Estimates, from a fitted model

For each compound: ML-estimated nanoindentation hardness [GPa]; ML-estimated Young modulus [gigapascals]; ML-estimated bulk modulus [GPa]
Fe2ReB4: 15.8 420 300
KAgSi2O5: 5.0 64 52
AlZn2CuSe4 (aluminum zinc copper selenide): 2.47 76 68
AuIn3: 1.11 44 60
Rh0.978Ru0.026Sb0.0015Pt0.0045Ni0.006As [Pnma]: 7.1 180 170
HfZrTaFeC4: 17.7 370 260
RhB (rhodium boride): 14.1 290 260
NaTbAs2O6: 5.0 80 65